Properties predicted by machine learning.

We ran an ML model of a learned potential on melt-quenched amorphous La0.64Si0.19Y0.17O1.16N0.29 and found that its mass density (ρ) is 5.47 g/cm3.
We ran an ML model of a learned potential on melt-quenched amorphous Ge19Ga21Se40Te20 and found that its mass density (ρ) is 4.80 g/cm3.
When melt-quenched amorphous 89SiO2-11SrO (mol%) is calculated with an ML model of a learned potential, the mass density (ρ) is 2.45 g/cm3.
When amorphous Si57La33Ta10 oxynitride with 36% N is calculated with an ML model of a learned potential, the mass density (ρ) is 4.78 g/cm3.
We ran an ML model of a learned potential on melt-quenched amorphous Si0.83Ti0.09Al0.08O1.261N0.466 and found that its mass density (ρ) is 2.58 g/cm3.
When melt-quenched amorphous Ge36Sb15Se35S14 is calculated with an ML model of a learned potential, the mass density (ρ) is 4.58 g/cm3.
When melt-quenched amorphous 96.4SiO2-3.6Sc2O3 (mol%) is calculated with an ML model of a learned potential, the mass density (ρ) is 2.24 g/cm3.
We ran an ML model of a learned potential on amorphous As81Sc16La3 oxynitride with 34% N and found that its mass density (ρ) is 4.22 g/cm3.
We ran an ML model of a learned potential on melt-quenched amorphous Si17Ge8Te75 and found that its mass density (ρ) is 4.84 g/cm3.
When melt-quenched amorphous 54MgO-30SiO2-16TiO2 (mol%) is calculated with an ML model of a learned potential, the mass density (ρ) is 2.98 g/cm3.
When amorphous Si62Mg25Ti13 oxide is calculated with an ML model of a learned potential, the mass density (ρ) is 2.51 g/cm3.
We ran an ML model of a learned potential on melt-quenched amorphous Si0.42Mg0.35Sc0.23O1.06N0.317 and found that its mass density (ρ) is 3.02 g/cm3.